Neural-network predictions for known or invented materials (not simulated directly)

ML-HSE06 on a learned potential's paths run on MgTiO3 (space group R3c, #161), diffusion of interstitial Mg, ion charge: 2, path: the easiest finished: migration barrier = 1.81 eV
ML-r²SCAN run on CaAg5Al7 (space group Imm2, #44) finished: bulk modulus = 92 GPa
ML-DD-RSH-CAM run on Ca7NbSi4O17F (space group Pc, #7), P_Si (remark: further charges may be stable) finished: transition level above valence band (0/-1) = 6.99 eV
ML-r2SCAN+rVV10 run on 1L GaSe/Ta2Se finished: unrelaxed work of separation = 0.28 J/m²
ML-r2SCAN+rVV10 run on glassy Si0.62Zr0.38O0.3N1.13 (remark: a learned potential made the glass) finished: density = 4.09 g/cm³
ML-r2SCAN+rVV10 with HSE06 band edges run on HfO2(001) [P4_2/nmc] covered by Ba2NF(10-14) [R-3m] finished: valence offset (film less substrate) = 4.07 eV
ML-r2SCAN+rVV10 with HSE06 band edges run on AgIn2PSe2 (space group I-4m2, No. 119), substitutional praseodymium on the silver site, defect formation energy minimized over growth conditions (remark: further charges may be stable) finished: formation energy with Fermi level in mid gap = 1.41 eV
ML-r²SCAN run on ScPbSe (space group P4/nmm, #129) finished: bulk modulus = 63 GPa